Learned estimates of DFT results for possibly hypothetical materials (not simulated directly)

a-Al2O3–SiO2–La2O3 (46.6 mol% Al2O3, 49.6 mol% SiO2, 3.8 mol% La2O3) by ML-r2SCAN+rVV10 (remark: a learned potential made the glass) -> formation energy per atom (E_form) -3.15 eV/atom
a-TiO2-HfO2-ZrO2 (molar ratio 71:19:10) by ML-r2SCAN+rVV10 (remark: a learned potential made the glass) -> formation energy per atom (E_form) -3.43 eV/atom
Fe75Mo13W12 metallic glass by ML-r2SCAN (remark: a learned potential made the glass) -> formation energy per atom (E_form) 0.28 eV/atom
a-W34Se33Sb20S13 by ML-r2SCAN+rVV10 (remark: a learned potential made the glass) -> formation energy per atom (E_form) -0.25 eV/atom